Surrogate-model predictions

{"compound": "Ca3SiO(110)/Pb3O4(110)", "method": "surrogate r²SCAN+rVV10", "work of separation [J/m²]": 1.6}
{"compound": "AlTaO4(010)/RbHoO2(10-11)", "method": "surrogate r²SCAN+rVV10", "work of separation [J/m²]": 0.7}
{"compound": "InSiTe3(0001)/SrMg2N2(0001)", "method": "surrogate r²SCAN+rVV10", "work of separation [J/m²]": 0.6}
{"compound": "P63/mmc ZrNi3(10-10) on Fddd TiGe2(001)", "method": "surrogate r²SCAN+rVV10", "work of separation [J/m²]": 4.2}
{"compound": "Bi(0001)/rock salt-structured ScN(001)", "method": "surrogate r²SCAN+rVV10", "remark": "this method failed its lab check", "work of separation [J/m²]": 0.5}
{"compound": "R-3m Bi(01-12) on I41/a CaMoO4(101)", "method": "surrogate r²SCAN+rVV10", "remark": "this method failed a lab check: work of separation", "work of separation [J/m²]": 0.3}
{"compound": "YPt3(100)/ZnIn2Se4(100)", "method": "surrogate r²SCAN+rVV10", "remark": "this method failed a lab check: work of separation", "work of separation [J/m²]": 2}
{"compound": "Rh2O3(100)/Cr2O3(01-12)", "method": "surrogate r²SCAN+rVV10", "work of separation [J/m²]": 3.6}
{"compound": "Cr3C2(001)/Sr3Ti2O7(001)", "method": "surrogate r²SCAN+rVV10", "remark": "this method failed a lab check: work of separation", "work of separation [J/m²]": 1.3}
{"compound": "InN(10-10)/ZnGeN2(010)", "method": "surrogate r²SCAN+rVV10", "work of separation [J/m²]": 2.1}
{"compound": "Fm-3m Cu(100) on Pnma FeB(110)", "method": "surrogate r²SCAN+rVV10", "work of separation [J/m²]": 3}
{"compound": "KMgF3(100)/KN3(112)", "method": "surrogate r²SCAN+rVV10", "work of separation [J/m²]": 0.5}
{"compound": "Mo3Ga(100)/NiSi(001)", "method": "surrogate r²SCAN+rVV10", "work of separation [J/m²]": 4.4}
{"compound": "R-3m NiCl2(0001) on I41/amd ZrSiO4(100)", "method": "surrogate r²SCAN+rVV10", "work of separation [J/m²]": 0.3}
{"compound": "F-43m GaN(100) on Pnma BiF3(010)", "method": "surrogate r²SCAN+rVV10", "work of separation [J/m²]": 2.7}
{"compound": "Nb3Si(100)/Ta2Te3(20-1)", "method": "surrogate r²SCAN+rVV10", "work of separation [J/m²]": 1.4}